AuGeNbO5 in P-3, interstitial O by ML-HSE (remark: further charges may be stable) -> ε(1+/0) − Ev 0.49 eV
Nd₂MoO₄(SO₃)₂ in P1̄ by ML-r²SCAN (remark: 4f levels left out) -> estimated E_gap 2.24 eV
W₃Zn in contact with amorphous Al₂O₃ by ML-r²SCAN (remark: a learned potential made the glass) -> unrelaxed work of separation 1.53 J/m2
Rb₂Ba₃O in Pmmn by ML-r²SCAN -> shear modulus G 3.79 GPa
a-Al₀.₇₃Ta₀.₁₈La₀.₀₉O₁.₆₈ by ML-r²SCAN (remark: a learned potential made the glass) -> DC dielectric constant 12.1
BaGeO₂(SO₄) in P2₁/m, paired O-on-Ba and Ba-on-O antisites, charge: 0 by ML-r²SCAN -> site-exchange energy for two neighboring atoms 8.09 eV
C14H14AgN5O3 in P-1 by ML-r2SCAN+rVV10 -> effective mass of a hole (m*h) 9.8 m_e
Ag₄CdGe₂S₇ in Cc by ML-G0W0 with spin-orbit coupling -> estimated E_gap 1.90 eV